Rough figures, taken from calculations and perturbed at random.

In the approximate HSE06 description of the Ca–Nb complex (Ca<sub>Zr</sub>–Nb<sub>Zr</sub>) in monoclinic zirconium(IV) oxide (P2<sub>1</sub>/c) (remark: the host may rearrange around Ca_Zr(0)), the binding energy (positive if they attract) (between neutral defects) is 2.9 eV.
The short answer is that the approximate HSE06 (Ansatz, on a learned potential's structure, coarse mesh) segregation energy per defect for a Σ3(112) boundary in rhodium decorated with interstitial S in void 1 and interstitial Cl in void 3 is about -1.20 eV.
Estimated lowest energy found relative to the nearest pair (charge +1, 3.08 Å apart) for the Ga–S complex (Ga<sub>Al</sub>–S<sub>N</sub>) in wurtzite aluminium nitride (P6<sub>3</sub>mc) (approximate r2SCAN): about 0.09 eV.
Estimated segregation energy from the bulk for Ga for Si in plane 1 (site 1, with 2 Ge and 2 Si as neighbours) at a contact of amorphous Ti0.50(Si,Ge)0.50 on Si0.5Ge0.5, sample 13 (approximate HSE06 + SOC): -0.70 eV.
The approximate r²SCAN+rVV10 with HSE06 band edges number for the valence offset (film less substrate) of cubic CdS(110) on top of ferroelectric orthorhombic HfO<sub>2</sub>(110) is about 1.08 eV.
For reference, the approximate HSE06 transition level above valence band (+1/0) for the F–vacancy complex (F<sub>O</sub>–V<sub>O</sub>) in cubic scandium sesquioxide (Ia-3) is about 5.45 eV.
Entry for migration of the Ti<sub>Pt</sub>–V<sub>Pt</sub> pair in fcc platinum (remark: The lowest form has the vacancy as far from the guest as the definition allows, so they may repel, and be kept together only by the definition): approximate r2SCAN solute-vacancy binding energy (positive if they attract) = about 0.00 eV.
In this work, the transition level above valence band (+1/0) for the Na–Na complex (Na<sub>Ca</sub>–Na<sub>Ca</sub>) in CaF<sub>2</sub> (calcium difluoride) (Fm-3m) at the approximate HSE06 level is about 0.4 eV.
Entry for Cu Σ3(112) GB + V_Cu (loose site, 2× cell): approximate r2SCAN segregation energy per defect = -0.41 eV.
Approximate HSE06 predicts the binding energy (positive if they attract) (between neutral defects) for Ga on Al's site next to interstitial H in θ-Al2O3 (C2/m) to be about -0.23 eV.
For diffusion of interstitial Zn in θ-aluminum(III) oxide (neutral), the migration barrier (along [0 1 0]) expected from approximate HSE06 is 0.1 eV.
